Estimates only: a machine-learned model predicted what each named method would give, and no value below is a calculation or measurement. Some random noise has been added.

Within the estimated r2SCAN approximation, the energy of segregation (dopant at the optimal interface site minus dopant in the semiconductor) for the Sc_i defect at the buried interface of WSi2 (MoSi2 type)-covered SiGe(110) (remark: an idealized interface) takes the value -2.17 eV.
Going by estimated r2SCAN, the segregation energy per dopant atom for Ga substituting for Si where Ca meets Si(111) (remark: an idealized interface) should be about -0.6 eV.
With the estimated r2SCAN functional, the interface segregation energy for an extra C atom between lattice sites at the Ni2Si/Ge(110) interface (remark: an idealized interface) works out to -3.1 eV.
Turning to interstitial W placed at the YS (relaxed from COD 1539528)-on-Si(111) interface (remark: an idealized interface), the estimated r2SCAN bulk-to-interface segregation energy amounts to -1.1 eV.
Using estimated r2SCAN, we find that the bulk-to-interface transfer energy (dopant energy at the best interface site minus that in the semiconductor) for interstitial S at the interface of CaGe2 on Si(111) (remark: an idealized interface) is -3.17 eV.
This section concerns one F atom in an interstitial position at the interface of Si3Ge(001) with an overlayer of amorphous Y2Zr2O7 (remark: an idealized interface; a learned potential made the glass), whose minimum segregation energy (interface minus semiconductor interior, at the most favourable site) in estimated r2SCAN is about -1.6 eV.
The segregation energy (best interface site versus semiconductor bulk, negative values favour pile-up) obtained with estimated r2SCAN for a single Ti interstitial at the interface of TaGe2 on Si(110) (remark: an idealized interface) is about -2.36 eV.
For a system consisting of the Zr_i defect at an interface site in the amorphous ScTaO4/SiGe(001) stack (remark: an idealized interface; a learned potential made the glass), the estimated r2SCAN segregation energy is -5.0 eV.
Within the estimated r2SCAN approximation, the interfacial segregation energy for one Zn atom in place of a host Si atom at the NbAu2 (relaxed from COD 1510446)/Si(001) interface (remark: an idealized interface) takes the value -1.4 eV.
We consider a single P atom replacing Si at the interface of ScPt3 (relaxed from COD 1523300) on Si(001) (remark: an idealized interface), for which the estimated r2SCAN dopant segregation energy (best interface site relative to the semiconductor interior, negative if the interface is preferred) is -1.0 eV.
